Machine-learning estimates, not calculations

We ran estimated DFT-HSE06 on K on Al's site next to a vacancy of Al in α-Al2O3 (R-3c) and found that its association energy (K_{Al}^{+} + V_{Al}^{+} ⇌ (K_{Al}–V_{Al})^{2+}, > 0 is attractive) is 2.92 eV. We ran estimated DFT-HSE06 on the chromium-sodium pair (Cr_{i}–Na_{B}) in c-boron nitride and found that its association energy (Na_{B}^{0} + Cr_{i}^{2+} ⇌ (Na_{B}–Cr_{i})^{2+}, > 0 is attractive) is 2.09 eV.